Estimates for ideal, clean interfaces

compound	functional	work of separation [J/m²]
cubic TiIr3(100)/cubic LaPd3(100) interface	ML-estimated r²SCAN+rVV10	4.5
monoclinic ScTaO4(010)/cubic BAs(110) interface	ML-estimated r²SCAN+rVV10	0.5